At the ML-r²SCAN level, Cu8PaU3Sr8S20 (space group C2/m, no. 12) shows an average lattice thermal conductivity κL at 300 K without isotope scattering (Boltzmann transport equation, r2SCAN) of 1.33 W/m·K. According to ML-r²SCAN, the barium tantalum oxide Ba2Ta2O7 (space group Cmc21, no. 36) (evaluated at temperature T = 300 K) has a κL (isotopically pure) of 2.78 W/m·K. According to ML-r2SCAN+rVV10, GaAl2As3 (space group P3m1) (temperature: 300) has an average lattice thermal conductivity κL at 300 K without isotope scattering (Boltzmann transport equation, r2SCAN) of 50 W/m·K. According to ML-r²SCAN, the magnesium fluoride MgF2 (space group Fm-3m, no. 225) has an average lattice thermal conductivity κL at 300 K without isotope scattering (Boltzmann transport equation, r2SCAN) of 15.2 W/m·K. At the ML-r²SCAN level, the gallium titanium oxide Ga4Ti5O16 (space group C2/m, no. 12) (evaluated at temperature T = 300 K) shows a κL (isotopically pure) of 4.8 W/m·K. At the ML-r²SCAN level, the cesium thallium gallium nitride Cs6TlGaN4 (space group P-1, no. 2) shows an average lattice thermal conductivity κL at 300 K without isotope scattering (Boltzmann transport equation, r2SCAN) of 0.52 W/m·K. According to ML-r²SCAN, Na2Mg6C7O21 (space group P-3c1, no. 165) (temperature: 300) has an average lattice thermal conductivity κL at 300 K without isotope scattering (Boltzmann transport equation, r2SCAN) of 4.5 W/m·K. According to ML-r²SCAN, the calcium copper oxide CaCu2O2 (space group I41/amd, no. 141) (evaluated at temperature T = 300 K) has a κL (isotopically pure) of 2.55 W/m·K. According to ML-r²SCAN, GaVO4 (space group P3121) has an average lattice thermal conductivity κL at 300 K without isotope scattering (Boltzmann transport equation, r2SCAN) of 2.03 W/m·K. At the ML-r²SCAN level, Ga4Al3ScSe4S8 (space group P-1, no. 2) (temperature: 300) shows an average lattice thermal conductivity κL at 300 K without isotope scattering (Boltzmann transport equation, r2SCAN) of 4.7 W/m·K. At the ML-r2SCAN+rVV10 level, the bismuth cerium selenide BiCeSe3 (space group R3m, no. 160) (temperature: 300) shows an average lattice thermal conductivity κL at 300 K without isotope scattering (Boltzmann transport equation, r2SCAN) of 1.95 W/m·K. According to ML-r2SCAN+rVV10, YScSe3 (space group Pnma) (temperature: 300) has an average lattice thermal conductivity κL at 300 K without isotope scattering (Boltzmann transport equation, r2SCAN) of 1.54 W/m·K.